# Predictions of a model fitted to DFT for possibly hypothetical materials (not simulated directly)

With ML-r²SCAN with HSE06's shift, we obtain for (SiO₂)₀.₆₆₃(MgO)₀.₂₆₇(Al₂O₃)₀.₀₇ glass (remark: a learned potential made the glass; this method failed a lab check) an estimated Tauc band gap of 6.30 eV. With ML-DFT (r2SCAN), we obtain for the Zr₃SiN (130) surface (space group Cmcm) a work function of 3.77 eV. Calculations on Sr₅Nb₄O₁₅ (space group P3̄m1) with ML-DFT (r2SCAN) yield an electron effective mass m* of 1.41 m0. Calculations on CrTi₅(AsO₄)₆ (space group P1) with ML-r²SCAN+U yield an electron effective mass m* of 18.4 m0. Calculations on Rh in Ru at 450 K with ML-DFT (r2SCAN) yield a ΔG_seg (bulk → GB) of -0.19 eV. Calculations on the InGaP₂(001)/RhBi interface with ML-DFT (r2SCAN) yield a specific interfacial energy of 0.38 J/m². With ML-PBEsol + spin-orbit coupling, we obtain for ScMgZnIn (space group Pmmm) an electron-phonon resistivity at 300 K of 12.9 μΩ-cm. Calculations on the hexagonal Hf₅Ge₃(101̄0)/cubic LaP(100) interface with ML-r²SCAN+rVV10 (remark: this method failed a lab check) yield a work of interfacial separation of 2.27 J/m². With ML-r²SCAN with HSE06 band edges, we obtain for the point defect Ti_Nb in Ba₂GaNbO₆ (space group Fm3̄m) (in the growth limit that most favours this defect) (remark: further charges may be stable) a ΔH_f (E_F = E_VBM + E_g/2) of -0.73 eV. Calculations on Na4Mg6B3O9F7 (space group I-42d) with ML-DFT (r2SCAN) yield an enthalpy of formation of -3.05 eV/atom. Calculations on MoSe₂ monolayer covered by P₀.₇La₀.₃O₂.₂ with ML-r²SCAN with hybrid band edges (remark: a learned potential made the glass; this method failed a lab check) yield a conduction-band edge of P₀.₇La₀.₃O₂.₂ above that of MoSe₂ of 3.04 eV. With ML-r²SCAN+rVV10, we obtain for (ZnO)₀.₅₈₇(In₂O₃)₀.₁₆₈(WO₃)₀.₂₁₆(Ta₂O₅)₀.₀₃ glass (remark: a learned potential made the glass) a gravimetric density of 6.57 g/cc. With ML-r²SCAN+rVV10, we obtain for (Ta₂O₅)₀.₇₈(Al₂O₃)₀.₂₂ glass (remark: a learned potential made the glass) a formation energy E_f of -3.06 eV/atom. Calculations on the (130) surface of Ca3MgS4 (space group Cmmm) with ML-DFT (r2SCAN) yield an IP of 5.09 eV. Calculations on LaMg₂Cu₂ (space group I4/mmm) with ML-DFT (r2SCAN) yield a K_0 of 59 GPa. With ML-r²SCAN with HSE06 band edges, we obtain for the β-Ga₂O₃(001)/Gd₃Si₅ interface (remark: this method failed a lab check; 4f levels left out) a Schottky barrier Φ_n of -0.08 eV.